Predictions of a model fitted to DFT

With ML-r2SCAN, we obtain for the (0001) face of Ba-Pt-Pd compound BaPt2Pd (space group R-3m) a surface energy σ of 0.89 J/m2.
With ML-r2SCAN, we obtain for amorphous Si82Fe18 oxynitride with 38% N (remark: a learned potential made the glass) a static relative permittivity of 6.72.